# Surrogate-model predictions for possibly hypothetical materials (not simulated directly)

[ML-DFT (r2SCAN)] ytterbium technetium oxide (YbTc₂O₈) (P-3m1), (10-10) slab: work function Φ = 5.74 eV
[ML-r2SCAN+rVV10] SnGeS₂O₂ (P-1), 300 K: lattice thermal conductivity κl in the absence of isotopic disorder = 4.5 W/(m K)
[ML-DFT (r2SCAN)] amorphous Y17Si11Ag7Te65 (remark: a learned potential made the glass): static dielectric constant = 21.4
[an ML model of the study of a defect (r2SCAN, against HSE06's band edges)] SnGeO₄ (Cmmm), N_Ge (remark: further charges may be stable): formation energy of the defect with the Fermi level at mid-gap, under growth conditions that favour it = 6.70 eV
[ML-r2SCAN with hybrid band edges] amorphous ZrₓGe₁₋ₓO₂ (x = 0.6)/GaN heterojunction (remark: a learned potential made the glass; this method failed a lab check): conduction-band edge of Zr₀.₆Ge₀.₄O₂ above that of GaN = 1.58 eV
[ML-r2SCAN+rVV10] TlPSeS₂(110) surface (Immm): VBM depth below vacuum = 5.73 eV
[ML-DFT (r2SCAN)] erbium tungsten nitride (Er₄WN₄) (P4/nmm): bulk modulus K = 190 GPa
[ML-hybrid DFT (HSE06)] Ag-Au-In compound Ag₇Au₂In₂ (C2/m): estimated Eg = 0.00 eV